Estimated by a model fitted to DFT

Within ML-predicted HSE06, the (O_i–Ba_Ge) defect complex in zinc-blende SiGe (atomically ordered alloy) is found to have a binding energy (positive if they attract) (Ba_Ge(+2) + O_i(0) → Ba_Ge–O_i(+2)) of 0.91 eV.

The (Co_i–Be_In) defect complex in c-In2O3 was studied in ML-HSE06, where its binding energy (positive if they attract) (Be_In(0) + Co_i(+2) → Be_In–Co_i(+2)) equals 1.96 eV.

Within ML-predicted HSE06, an interstitial vanadium atom next to a native Si interstitial in c-Si is found to have a binding energy (positive if they attract) (between neutral defects) of 2.46 eV.

Within ML-predicted HSE06, the (V_Al–Sn_Al) defect complex in 2H-AlN (remark: shallow levels aren't counted) is found to have a transition level above valence band (+1/0) of 1.35 eV.

The (Sb_La–Cl_O) defect complex in A-type La2O3 was studied in estimated HSE06 (remark: shallow levels aren't counted), where its transition level above valence band (+1/-1) equals 3.98 eV.

Within ML-estimated HSE06, the (F_i–Pd_Ge) defect complex in diamond-cubic Ge [Fd-3m, No. 227] is found to have a binding energy (positive if they attract) (Pd_Ge(0) + F_i(-1) → Pd_Ge–F_i(-1)) of 0.51 eV.

Within ML-predicted HSE06, Au_i migration in rhombohedral LiTaO3 (q = +1) is found to have a migration barrier of 1.23 eV.

Al replacing Zn neighboring B replacing Zn in indium gallium zinc oxide [#10] (ordered alloy) was studied in surrogate HSE06, where its binding energy (positive if they attract) (between neutral defects) equals -0.21 eV.

Within ML-HSE06, the (Sr_Ga–Al_Ga) defect complex in hexagonal GaN (remark: shallow levels aren't counted) is found to have a transition level above valence band (0/-1) of 0.69 eV.

The (Ni_i–Mg_C) defect complex in diamond (C) was studied in estimated HSE06, where its binding energy (positive if they attract) (Mg_C(+1) + Ni_i(+1) → Mg_C–Ni_i(+2)) equals 2.5 eV.

The (Fe_i–C_i) defect complex in monoclinic Ga2O3 was studied in ML-estimated HSE06, where its binding energy (positive if they attract) (C_i(+2) + Fe_i(+1) → C_i–Fe_i(+3)) equals -0.64 eV.

Fe_i migration in wurtzite BeO (q = +1) was studied in surrogate HSE06, where its migration barrier equals 1.01 eV.

Br migration by the interstitial mechanism in CaF2 [Fm-3m] (fluorite-type, charge +1) was studied in ML-estimated HSE06, where its migration barrier equals 1.36 eV.

The (Zn_Zr–B_Zr) defect complex in monoclinic HfZrO4 [Pc, No. 7] (atomically ordered alloy) was studied in ML-predicted HSE06, where its binding energy (positive if they attract) (B_Zr(0) + Zn_Zr(0) → B_Zr–Zn_Zr(0)) equals 1.27 eV.

Within surrogate r²SCAN, Fe_i migration in α-quartz SiO2 (q = 0) is found to have a migration barrier of 0.3 eV.

As on N's site next to Br on N's site in beta-Si3N4 [P63/m] was studied in ML-estimated HSE06, where its binding energy (positive if they attract) (As_N(0) + Br_N(-2) → As_N–Br_N(-2)) equals 0.49 eV.